Rough figures, taken from calculations and perturbed at random

crystal & symmetry & system & functional & remark & result \\
\hline
beta-Ga2O3 & C2/m & Al on Ga's site next to C on O's site & approximate HSE06 hybrid DFT & Al_Ga–C_O(+4) has rearranged away from the named sites; Al_Ga–C_O(+2) has rearranged away from the named sites; the host may rearrange around Al_Ga–C_O(+2) & transition level below conduction band (+4/+2) 2.33 eV \\
C (carbon) & Fd$\bar{3}$m & aluminum substitutional & approximate HSE06 hybrid DFT & - & transition level above valence band (0/-1) 0.84 eV \\
alpha-Al2O3 & R-3c & Hf on Al's site next to a vacancy of O & approximate HSE06 hybrid DFT & - & binding energy (positive if they attract) (Hf_Al(-1) + v_O(-2) → Hf_Al–v_O(-3)) 3.3 eV \\
c-elemental silicon & - & phosphorus–phosphorus defect pair (P$_{\mathrm{Si}}$–P$_{\mathrm{Si}}$) & approximate HSE06 hybrid DFT & - & binding energy (positive if they attract) (P_Si(+1) + P_Si(+1) + e⁻ → P_Si–P_Si(+1)) -0.07 eV \\